Machine-learning estimates, not calculations

Compound, Symmetry, Case, Theory, Remark, Result
zinc-blende GaAs, -, Al_Ga-Mn_i pair, estimated HSE06, shallow levels aren't counted, depth of the +2/+1 level below the CBM 1.03 eV
anatase TiO2, -, vacancy of O next to interstitial Cr, ML-HSE06, shallow levels aren't counted, (+4/+3) level measured from the valence band maximum 2.53 eV
β-Si3N4, -, As_N-B_Si pair, ML-predicted HSE06, -, charge-conserving binding energy for As_N(0) + B_Si(-1) → As_N–B_Si(-1) 0.8 eV
wurtzite AlN, -, nearest-neighbour pair of the Zn_Al substitutional defect and a single Mn atom replacing Al, ML-HSE06, -, binding energy for E_F pinned at the conduction band's bottom -0.53 eV
BeO, -, "Be-site Ge with an adjacent Be vacancy, q = 0, wurtzite", ML-estimated HSE06, -, diffusion barrier 2.39 eV
InP, F-43m, "Cl migration by the vacancy mechanism, zinc-blende, on P's site, paired with a vacancy of P, charge +3", estimated HSE06, -, migration barrier 2.31 eV
GaP, -, "Te on interstitial sites, q = 0, zinc-blende", ML-predicted HSE06, -, migration barrier 1.02 eV
baddeleyite-type HfO2, -, C on Hf's site next to Ca on Hf's site, surrogate HSE06, shallow levels aren't counted, -4/-6 thermodynamic level below the CBM 0.19 eV